These notes report only estimates from a machine-learned model of what the named methods would give, not calculations or measurements. Some random noise has been added.

The estimated HSE06 number for the binding energy (energy released when two neutral defects form a neutral pair) of the nearest-neighbour configuration of substitutional Mn on the In site and a vacancy left by a missing O atom in In2O3 is about 0.4 eV.
Note that the estimated HSE06 neutral binding energy (referenced to the two isolated neutral defects, positive if pairing is favoured) for LaAlO3 with the O interstitial sitting right next to a single Pt atom replacing Al is about -0.3 eV.
For BeO containing an extra Hf atom between lattice sites and Sb occupying one O site as nearest neighbours, we find the estimated HSE06 neutral-pair binding energy to be 4.81 eV.
Q: What is the estimated HSE06 binding energy (separated minus paired, all defects neutral) for the Pd-on-Ge substitution and Sb at a site normally held by O in adjacent positions in the quartz-type GeO2 lattice? A: 4.85 eV.
Our estimated HSE06 estimate of the pair binding strength (energy by which the neutral pair lies below its separate neutral constituents) for anatase TiO2 containing Bi substituting for Ti and one Nb atom in an interstitial position as nearest neighbours is about 1.6 eV.
With estimated HSE06, the neutral-state binding energy for an interstitial Pt atom directly beside the Zn_i defect in cubic BN is 2.04 eV.
For the nearest-neighbour configuration of Mg at a site normally held by Zn and W at an interstitial site in zinc-blende ZnSe, estimated HSE06 gives the binding energy (neutral pair relative to its separate neutral parts, positive if bound) as 0.9 eV.
As for interstitial B in the first coordination shell of Pd occupying one Zn site in wurtzite ZnO, the neutral-state binding energy with estimated HSE06 comes out at about 3.5 eV.
